Machine-learning estimates, not calculations

Formula; Symmetry; System; Theory; Remark; Result
alpha-quartz SiO2; P3221; C on Si's site next to Cu on Si's site; ML-predicted HSE06 hybrid DFT; -; binding energy (positive if they attract) (Fermi level at the valence band's top) 0.99 eV
ZrN; Fm-3m; As migration by the vacancy mechanism, rock-salt, on Zr's site, paired with a vacancy of Zr; ML-predicted r2SCAN meta-GGA; -; migration barrier 3.53 eV
monoclinic ZrO2; -; diffusion of interstitial vanadium, q = +3; surrogate r2SCAN meta-GGA; -; migration barrier 2.37 eV
2H-WS2; -; Ga-La pair (Ga(W)–La(W)); surrogate HSE06 hybrid DFT; shallow levels aren't counted; transition level above valence band (-1/-2) 0.75 eV